- bilayer B$_2$S$_2$O$_9$: ML-r2SCAN+rVV10 (remark: this method failed a lab check) work of adhesion (W$_{ad}$) 0.239 J m⁻²